crystal; space group; functional; static dielectric constant
Sc2VTe4; Cm; ML-r2SCAN; 19.7
Sr2SiSe2S2; P21/m; ML-r2SCAN and r2SCAN+rVV10; 12.2
Ca2N2Se; P-1; ML-r2SCAN; 12.9
Na2SnGeP2; Pmc21; ML-r2SCANh; 13.4
K2C2O4; P21/c; ML-r2SCAN; 5.41
CsPu(PO4)2; P-3; ML-r2SCAN+U and HSE06; 8.2
FeSnN2; I-42d; ML-r2SCANh; 14.6
LiAgGa2O4; Pc; ML-r2SCANh; 7.9
BaPr2MnS5; I4/mcm; ML-r2SCAN and HSE06; 19.7
Ho2Hf3Al4O15; P1; ML-r2SCAN; 17.6
CaTe3O7; P63; ML-r2SCANh; 13.6
LuPSe4; Cmcm; ML-r2SCAN; 9.6
Rb2Tl3NpO6; C2/m; ML-r2SCANh; 16.3
LaPtO3; Pbcm; ML-r2SCAN; 24.6
Bi2CdTiO6; Immm; ML-r2SCAN; 98
scheelite-type KReO4; -; ML-r2SCANh; 5.17
Ba6As6S7O14; P3121; ML-r2SCAN; 9.6
Hf4V3PO16; P4mm; ML-PBEsol+U; 21.7
Mg2Bi2Se5; P-3m1; ML-r2SCAN and r2SCAN+rVV10; 37.2
ZnSc3InGa4TiO15; C2/m; ML-r2SCAN and HSE06; 23.6
YBiSnO6; P-31c; ML-r2SCAN; 13.8
CoSiSe; Pbca; ML-r2SCAN; 29.0
MgSn3Se4; R3m; ML-HSEsol; 45.9
RbCaAlTeSe2; C2/c; ML-r2SCAN and r2SCAN+rVV10; 9.0